Neural-network predictions

| formula | space group | case | method | ionization potential [eV] |
|---|---|---|---|---|
| Ga2GeSe | I-42d | (001) surface, from the bulk band edges | ML-HSE06 hybrid DFT | 4.98 |
| (101) ordered Rb0.5Li0.5LaTe2 surface | Cmcm | from the bulk band edges | ML-r²SCAN+rVV10 | 4.98 |
| (011) CsAs4H6Se12N3O33 surface | P-1 | from the bulk band edges | ML-HSE06 hybrid DFT | 7.53 |
| (100) Sr2Mn3(HVO4)2(VO4)2 surface | P21/c | from the bulk band edges | ML-HSE06 hybrid DFT | 5.98 |
| (010) NSrNiF6 surface | C2/c | from the bulk band edges | ML-HSE06 hybrid DFT | 8.40 |
| (110) Na4Ca(CN2)3 surface | Im-3m | from the bulk band edges | ML-r2SCAN meta-GGA | 4.40 |
| Ni2Si3O8 | P21212 | (001) surface, from the bulk band edges | ML-r²SCAN+U | 7.31 |
| (100) GeSi4Se4S2 surface | I-4m2 | from the bulk band edges | ML-HSE06 hybrid DFT | 5.97 |
| Sc4TeS5 | C2/m | (001) surface, from the bulk band edges | ML-r2SCAN meta-GGA | 5.96 |
| (001) ordered Ba1.2Ca1.8GaAs3 surface | P21 | from the bulk band edges | ML-HSE06 hybrid DFT | 2.96 |
| (10-14) SrPdF6 surface | R-3 | from the bulk band edges | ML-HSE06 hybrid DFT | 10.37 |
| (150) PdS2O5 surface | Cmcm | from the bulk band edges | ML-HSE06 hybrid DFT | 7.15 |
| (0001) Ba2AcSbO6 surface | R-3 | from the bulk band edges | ML-HSE06 hybrid DFT | 3.77 |
| (110) perovskite LuCrO3 surface | - | from the bulk band edges | ML-r²SCAN+U | 5.31 |
| (010) PtO2 surface | Pna21 | from the bulk band edges | ML-r2SCAN meta-GGA | 7.77 |
| (011) CoVO4·5H2O surface | P-1 | from the bulk band edges | ML-r²SCAN+U+rVV10 | 6.48 |
| (011) Cs3ClF6 surface | Immm | from the bulk band edges | ML-r2SCAN meta-GGA | 6.02 |
| (010) SiSe2 surface | Ibam | from the bulk band edges | ML-r²SCAN+rVV10 | 5.92 |
| (010) B5C2 surface | Cc | from the bulk band edges | ML-r2SCAN meta-GGA | 5.77 |
| Sn2(CN2)N2 | P-3m1 | (01-11) surface, from the bulk band edges | ML-HSE06 hybrid DFT | 6.49 |
| (100) RhOCl surface | P-1 | from the bulk band edges | ML-HSE06 hybrid DFT | 7.35 |
| (010) K5Mg3CdH13 surface | P-1 | from the bulk band edges | ML-r2SCAN meta-GGA | 4.27 |
| (120) C9H16BNS surface | P-1 | from the bulk band edges | ML-r2SCAN meta-GGA | 5.18 |
| Zn2Ru3O8 | P-1 | (-111) surface, from the bulk band edges | ML-HSE06 hybrid DFT | 6.39 |